* (011̄2)-oriented rhombohedral Mg₁₅Zn₁₀Ga₂Cu₅Sn surface (R3m): ML-r²SCAN+rVV10 surface energy 1.02 J m-2